{"formula": "Ba(110) coating on LiTaO3(10−10)", "xc": "ML-r2SCAN+rVV10 with HSE06 band edges", "E_c − E_F at the interface [eV]": 0.4}
{"formula": "Al(001) on WO3(010) (monoclinic tungsten trioxide structure)", "xc": "ML-r2SCAN+rVV10 with HSE06 band edges", "E_c − E_F at the interface [eV]": -0.1}
{"formula": "La(111) coating on NaCl(110)", "xc": "ML-r2SCAN+rVV10 with HSE06 band edges", "E_c − E_F at the interface [eV]": 1.4}
{"formula": "Ag(001) on BaWO4(001) (scheelite structure)", "xc": "ML-r2SCAN+rVV10 with HSE06 band edges", "E_c − E_F at the interface [eV]": 1.9}